Estimates, from a fitted model

For each compound: ML-estimated indentation hardness [HV]; ML-estimated formation enthalpy [eV/atom]; ML-estimated Debye temperature [kelvin]; ML-estimated shear modulus G [GPa]; ML-estimated highest optical phonon frequency [cm-1]
Fm-3m Ni0.6Zn0.4: 271 -0.20 389 59 277
Ti2SiC: 542 -0.9 714 122 649
Ni2Hg2Se3S: 133 -0.31 169 18.6 322
Zr3GeC2: 420 -1.0 560 116 600
Mg4Se7: 306 -1.1 298 30.3 288
YCuSi2: 648 -0.62 473 65 385
AlZr2N: 461 -1.2 537 99 524
IF3: 168 -1.3 174 8.9 601
R-3m SrCo2Te: 335 -0.54 214 26.7 247
Ta3Al5Pd3: 898 -0.57 367 84 405
SrHoNaS3: 231 -2.2 299 31.2 279
SnBi2Te2S2: 71 -0.34 169 19.2 224
Ti0.65V0.35C: 3335 -0.8 895 200 698
HfTaTiVEr: 331 -0.06 201 37.2 260
HoFeB4: 1933 -0.63 715 165 919
IrAl0.16Fe1.84: 487 -0.18 385 102 304
Li2TeC2: 244 -0.23 264 18.3 1322
V6Sn5: 427 -0.16 356 66 312
WAu4: 239 0.21 182 43.5 162
Ag2.85Cu0.15AsS3: 107 -0.16 143 7.9 369
Y0.02Mg2.98Sb2: 62 -0.49 226 15.6 249
SrGdCuO3: 529 -2.8 321 39.8 646
R-3m ZrBe3: 1039 -0.30 663 99 664
AuSbGe: 499 -0.09 207 29.1 231